Estimated by a model fitted to DFT

At the ML-predicted hybrid DFT (HSE06) level, the Cr_{i}–Ba_{Ge} complex in Ge (remark: shallow levels aren't counted) shows a (2+/1+) charge transition level above the VBM of 0.02 eV.
According to ML-hybrid DFT (HSE06), the S_{P}–Ge_{In} complex in InP has a pair binding energy for Ge_{In}^• + S_{P}^• + 2 e⁻ ⇌ (Ge_{In}–S_{P})^× (energy released on pairing) of -0.26 eV.
According to ML-predicted hybrid DFT (HSE06), the Sn_{C}–Mo_{C} complex in 4H-SiC has a pair binding energy for neutral defects (energy released on pairing) of 0.17 eV.
At the ML-estimated hybrid DFT (HSE06) level, the Te_{O}–Cu_{Hf} complex in monoclinic HfO2 [P21/c, No. 14] (remark: shallow levels aren't counted) shows a (1+/1−) charge transition level above the VBM of 2.32 eV.
At the ML-hybrid DFT (HSE06) level, the Cu_{i}–Cr_{i} complex in α-Al2O3 (remark: shallow levels aren't counted) shows a (1+/0) charge transition level below the CBM of 1.34 eV.
According to surrogate hybrid DFT (HSE06), the Sn_{Ga}–In_{Ga} complex in GaN has a pair binding energy for In_{Ga}^× + Sn_{Ga}^• ⇌ (In_{Ga}–Sn_{Ga})^• (energy released on pairing) of -0.02 eV.
According to estimated hybrid DFT (HSE06), Ca migration by the vacancy mechanism in ZrO2 [P42/nmc] (tetragonal, on Zr's site, paired with a vacancy of Zr, charge -6) has a migration barrier of 3.02 eV.
At the ML-hybrid DFT (HSE06) level, the H_{i}–Al_{Si} complex in α-quartz SiO2 [P3221, No. 154] shows a pair binding energy for Al_{Si}′ + H_{i}′ ⇌ (Al_{Si}–H_{i})′′ (energy released on pairing) of -0.9 eV.
At the ML-hybrid DFT (HSE06) level, Al on La's site next to La on O's site in hexagonal La2O3 [P-3m1] shows a pair binding energy for neutral defects (energy released on pairing) of 1.69 eV.
At the ML-hybrid DFT (HSE06) level, the Vac_{Zr}–Vac_{Hf} complex in monoclinic ordered Hf0.5Zr0.5O2 [Pc, No. 7] (ordered arrangement of the alloy atoms) shows a pair binding energy for Vac_{Hf}′ + Vac_{Zr}′ ⇌ (Vac_{Hf}–Vac_{Zr})′′ (energy released on pairing) of 1.39 eV.
According to surrogate hybrid DFT (HSE06), interstitial Cu next to interstitial Cu in C [Fd-3m] has a pair binding energy for Cu_{i}^× + Cu_{i}^× ⇌ (Cu_{i}–Cu_{i})^× (energy released on pairing) of 2.03 eV.
At the surrogate hybrid DFT (HSE06) level, the Zr_{Si}–O_{N} complex in β-Si3N4 (remark: shallow levels aren't counted) shows a (1+/1−) charge transition level above the VBM of 3.73 eV.
According to surrogate hybrid DFT (HSE06), Li on Sc's site next to Se on O's site in cubic Sc2O3 [Ia-3] has a pair binding energy for Li_{Sc}^× + Se_{O}^•• ⇌ (Li_{Sc}–Se_{O})^•• (energy released on pairing) of 3.69 eV.
According to ML-hybrid DFT (HSE06), interstitial F next to interstitial Fe in diamond cubic Si [Fd-3m] has a pair binding energy for F_{i}^• + Fe_{i}^× ⇌ (F_{i}–Fe_{i})^• (energy released on pairing) of 0.45 eV.
According to surrogate hybrid DFT (HSE06), the Vac_{O}–I_{O} complex in anatase (TiO2) (remark: shallow levels aren't counted) has a (5+/3+) charge transition level above the VBM of 1.09 eV.
According to ML-estimated DFT (r2SCAN), Mn migration by the interstitial mechanism in GaAs [F-43m] (zinc-blende, charge +3) has a migration barrier of 0.9 eV.
At the ML-estimated hybrid DFT (HSE06) level, the Vac_{Hf}–Lu_{Si} complex in hafnon (HfSiO4) shows a pair binding energy for n-type limit, EF = Ec (energy released on pairing) of -0.68 eV.
According to surrogate hybrid DFT (HSE06), the Sb_{Ga}–Be_{Ga} complex in monoclinic Ga2O3 (remark: shallow levels aren't counted) has a (1+/1−) charge transition level above the VBM of 3.77 eV.